formula, functional, remark, hole barrier from the first layer into the second [eV]
InAsSb (Sb content 12.5%)/In0.25Al0.75As0.1875Sb0.8125 heterojunction grown on In0.3125Ga0.6875Sb(001), ML-HSE06 + spin-orbit coupling, this method failed a lab check, -0.1
Ge/Al0.625Ga0.375As0.8125P0.1875 heterojunction grown on GaAs(110), ML-HSE06 + spin-orbit coupling, this method failed a lab check, 1.1